In5Ru13Pt5W (P63/mmc) by ML-r2SCAN -> maximum on-site magnetic moment 0.58 μ_B
rhombohedral TcNiGe₂IrRh (R3m) by ML-r2SCAN -> interband contribution to ε2 at 0.5 eV 53
trigonal rubidium lithium rhenium fluoride (RbLiReF₆) (P3̄1c) by ML-r²SCAN shifted to the HSE06 gap -> Abbe no. 78
monoclinic Cr₅Ga₆Al intermetallic (C2/m) by ML-r2SCAN -> worst-axis resistivity scaling figure of merit ρ0 × λ 53 ×10⁻¹⁶ Ω m²